Estimates for ideal, clean interfaces

Pm-3m LuPd (100)/Pm-3n V3Sb (100) junction by estimated r2SCAN+rVV10 => separation work 3.51 J/m^2
Pnma NiGe (001)/Fm-3m Ir (111) junction by estimated r2SCAN+rVV10 => separation work 3.5 J/m^2
P4/mmm FePt (101)/Pm-3m TmTl (111) junction by estimated r2SCAN+rVV10 => separation work 3.06 J/m^2
Pnma Fe3C (110)/Pm-3m NiAl (110) junction by estimated r2SCAN+rVV10 => separation work 3.24 J/m^2
P4/mcc TaTe4(110) on P63/mmc Re(0001) by estimated r2SCAN+rVV10 => separation work 1.74 J/m^2
Fm-3m TiC (100)/Cmcm Zr3AlN (021) junction by estimated r2SCAN+rVV10 => separation work 3.39 J/m^2
P63/mmc Pt2B (0001)/P-3m1 MgI2 (0001) junction by estimated r2SCAN+rVV10 (remark: this method failed a lab check: work of separation) => separation work 0.54 J/m^2
Pmmn CuTe(001) on I4/mcm W2B(001) by estimated r2SCAN+rVV10 => separation work 2.3 J/m^2
Pm-3m HoTl (100)/I4/mmm Na4OI2 (001) junction by estimated r2SCAN+rVV10 (remark: this method failed a lab check: work of separation) => separation work 0.48 J/m^2
I4/mmm La2BiO2(103) on P63/mmc Ti3SiC2(0001) by estimated r2SCAN+rVV10 => separation work 2.65 J/m^2
Pnma PdSi (011)/I4/mmm Ba2PbO4 (110) junction by estimated r2SCAN+rVV10 (remark: this method failed a lab check: work of separation) => separation work 2.14 J/m^2
Cmcm Pd3S (001)/R3c BiAlO3 (11-20) junction by estimated r2SCAN+rVV10 (remark: this method failed a lab check: work of separation) => separation work 1.62 J/m^2
Pm-3m Ni3Si(100) on Pm-3n V3Sb(100) by estimated r2SCAN+rVV10 => separation work 4.68 J/m^2
P3121 AlPO4(0001) on R-3 MgTiO3(0001) by estimated r2SCAN+rVV10 => separation work 2.16 J/m^2
Pmmn Cu3Al (100)/P42/mnm ZnF2 (100) junction by estimated r2SCAN+rVV10 (remark: this method failed a lab check: work of separation) => separation work 1.1 J/m^2
I41/amd YPO4 (100)/Pmmm KAuO2 (011) junction by estimated r2SCAN+rVV10 => separation work 0.68 J/m^2
R-3m CuRhO2 (10-11)/Fm-3m MgO (100) junction by estimated r2SCAN+rVV10 => separation work 1 J/m^2
Mo (110) in contact with rutile-structured TiO2 (101) by estimated r2SCAN+rVV10 (remark: this method failed a lab check: a work of adhesion's change between two substrates) => ideal work of separation (W_sep) 2.5 J/m^2
Pm-3m FeRh (100)/P63/mmc NbSe2 (0001) junction by estimated r2SCAN+rVV10 => separation work 2.36 J/m^2
Pbcn Mo2C (010)/Im-3m Na (110) junction by estimated r2SCAN+rVV10 => separation work 1.74 J/m^2
Fm-3m Pd (110)/C2/m As2Te3 (100) junction by estimated r2SCAN+rVV10 (remark: this method failed a lab check: work of separation) => separation work 2.41 J/m^2
P63/mmc AgCoO2 (0001)/Pmc21 ScAlN2 (110) [wurtzite (10-10)] junction by estimated r2SCAN+rVV10 => separation work 1.98 J/m^2
Cmcm ScGe2 (021)/Cmce Ga (001) junction by estimated r2SCAN+rVV10 => separation work 1.49 J/m^2
R-3m PdCoO2(0001) on Fd-3m Si(111) by estimated r2SCAN+rVV10 (remark: this method failed a lab check: work of separation) => separation work 4.61 J/m^2